Machine-learning estimates for possibly hypothetical materials (not calculations):

At the ML-r2SCAN+U shifted to the HSE06 gap level, Fr3Fe(SO4)3 (R-3) shows an optical birefringence at 589 nm of 0.0088.
At the ML-r²SCAN level, intermetallic BaMg2In3 (Cmcm) shows a universal anisotropic index of 0.45.
At the ML-r2SCAN+U level, TlLiUBr6 (thallium lithium uranium bromide) (P-31c) shows a predicted minimum direct band gap of 1.61 eV.
According to ML-r2SCAN+U and HSE06, dicopper trioxide (Cu2O3) (C2/c) has a Δn of 0.938.
According to ML-r2SCAN+U shifted to the HSE06 gap, Mn2Y(PO4)3 (C2/c) has a refractive index n (λ = 589 nm) of 1.88.
According to ML-r²SCAN, VNbW (Imma) has a minimum unscreened ħω_p over polarizations of 4.60 eV.
At the ML-r²SCAN level, Ca2Ni3Be5 (Ibam) shows a hyperbolic bandwidth of 0.000 eV.
At the ML-r²SCAN level, Hf2AuIn (P4/mmm) shows a mean sound speed of 2.19 km/s.
At the ML-r²SCAN level, intermetallic Sc2Mn3Co (Cmcm) shows an Im ε_inter at ħω = 5 eV of 7.53.
According to ML-r2SCAN+rVV10, C2H5NiN3O5S (P-1) has a speed of sound (transverse waves) of 2.66 km/s.
According to ML-r²SCAN, intermetallic Rh3Mn2La10 (R-3m) has a min(E_non-FM) − EFM of -14 meV per magnetic atom.
At the ML-r2SCAN+rVV10 level, Rb3Ba2PaSe6 (C2/m) shows an electron effective mass mn* (density of states) of 26.5 m_e.
At the ML-r2SCAN+rVV10 level, Ga2B2F3S (C2) shows a predicted minimum direct band gap of 1.60 eV.
According to ML-r²SCAN, a neutral As vacancy in LaGeAsO6 (P312) (As-rich) has a change in net magnetic moment of 1.02 Bohr magnetons.
According to ML-r²SCAN, SiBCP (Pmn21) has a constant-volume specific heat (Cv, 298 K) of 0.685 J g⁻¹ K⁻¹.
At the ML-r²SCAN level, Ca7ZnCd8Ge8 (calcium zinc cadmium germanide) (P6_3/mmc) shows a hyperbolic bandwidth of 0.000 eV.